Estimated by a model fitted to DFT

Crystal & Theory & Remark & Work of separation [J/m²] \\
\hline
cubic Sc$_3$InN(111) with a bcc Ta(110) overlayer & surrogate r2SCAN+rVV10 & - & 3.8 \\
Mg(0001)/ZrSi$_2$(001) interface & surrogate r2SCAN+rVV10 & this method has passed no lab check, and failed one on pairs that react & 1.9 \\
tetragonal CuGaSe$_2$(101) with a monoclinic Ni$_3$Sn$_4$(100) overlayer & surrogate r2SCAN+rVV10 & this method failed a lab check: work of separation & 1.6 \\
cubic ErNiSb(110) with a B2 VTc(100) overlayer & surrogate r2SCAN+rVV10 & this method failed a lab check: work of separation & 3.2 \\
Cmcm YSi(010) on Cmcm BaPdS2(010) & surrogate r2SCAN+rVV10 & this method failed a lab check: work of separation & 1.3 \\
Y(0001)/NaTaO$_3$(120) interface & surrogate r2SCAN+rVV10 & this method failed a lab check: a work of adhesion's change between two substrates & 2 \\
orthorhombic AgCuS(001) with a trigonal CaI$_2$(0001) overlayer & surrogate r2SCAN+rVV10 & - & 0.2 \\
γ′-Cu$_3$Al(001) with a bcc Na(100) overlayer & surrogate r2SCAN+rVV10 & - & 1.3 \\